## As58Sb32Se10 glass (at.%)
ML-r2SCAN with HSE06's shift results
remark: a learned potential made the glass; this method failed a lab check
estimated optical band gap (Tauc): 0.5 eV

## amorphous Ti35Y33Zr32 oxide
ML-r2SCAN with HSE06's shift results
remark: a learned potential made the glass; this method failed a lab check
estimated optical band gap (Tauc): 4.4 eV

## (HfO2)0.639(Al2O3)0.218(B2O3)0.143 glass
ML-r2SCAN with HSE06's shift results
remark: a learned potential made the glass; this method failed a lab check
estimated optical band gap (Tauc): 5.8 eV

## (TeO2)0.53(WO3)0.4(GeO2)0.07 glass
ML-r2SCAN with HSE06's shift results
remark: a learned potential made the glass; this method failed a lab check
estimated optical band gap (Tauc): 3.7 eV

## amorphous Sb30W27P7Te36
ML-r2SCAN with HSE06's shift results
remark: a learned potential made the glass; this method failed a lab check
estimated optical band gap (Tauc): 1.1 eV

## (PbO)0.439(Bi2O3)0.156(TeO2)0.243(BaO)0.162 glass
ML-r2SCAN with HSE06's shift results
remark: a learned potential made the glass; this method failed a lab check
estimated optical band gap (Tauc): 3.0 eV

## (TiO2)0.86(HfO2)0.14 glass
ML-r2SCAN with HSE06's shift results
remark: a learned potential made the glass; this method failed a lab check
estimated optical band gap (Tauc): 4.0 eV

## Ga81Ge2S17 glass (at.%)
ML-r2SCAN with HSE06's shift results
remark: a learned potential made the glass; this method failed a lab check
estimated optical band gap (Tauc): 1.0 eV

## (SiO2)0.424(MgO)0.4(La2O3)0.176 glass
ML-r2SCAN with HSE06's shift results
remark: a learned potential made the glass; this method failed a lab check
estimated optical band gap (Tauc): 6.2 eV

## (HfO2)0.818(La2O3)0.105(SiO2)0.077 glass
ML-r2SCAN with HSE06's shift results
remark: a learned potential made the glass; this method failed a lab check
estimated optical band gap (Tauc): 5.6 eV

## Hf0.83Al0.17O1.539N0.251 glass
ML-r2SCAN with HSE06's shift results
remark: a learned potential made the glass; this method failed a lab check
estimated optical band gap (Tauc): 4.3 eV

## (TiO2)0.465(ZrO2)0.372(Ta2O5)0.116(Lu2O3)0.047 glass
ML-r2SCAN with HSE06's shift results
remark: a learned potential made the glass; this method failed a lab check
estimated optical band gap (Tauc): 4.3 eV